formula	symmetry	method	static permittivity
La2CoCrO6	R-3	ML-r2SCAN+U+rVV10 and HSE06	21.7
CuH₉C₁₀N₈	P1̄	ML-r²SCAN	4.13
Cs2ZrCl4F2	P1	ML-r²SCAN	6.19
K₄Ga₂Bi₂Sb₂Se₁₁	C2	ML-r²SCAN	19.8
strontium vanadate fluorapatite (Sr₅(VO₄)₃F)	-	ML-r²SCAN	9.9
Mg₂CoSi₂O₇	P4/mmm	ML-r2SCAN+U and HSE06	6.15
In2GeSeS2	P-1	ML-r2SCAN and r2SCAN+rVV10	39.3
BaHf₂SnS₆	Pmn2₁	ML-HSEsol	40.5
Ti₅Cu₂PbO₁₃	Immm	ML-r2SCAN+U, with HSE06's ε∞	95
NiMnO₃	Pnma	ML-r2SCAN+U and HSE06	15.0
HgSb₂O₄	P4₂/mbc	ML-r²SCAN	12.6
Mn₂SnS₄	Cmmm	ML-r²SCAN	16.0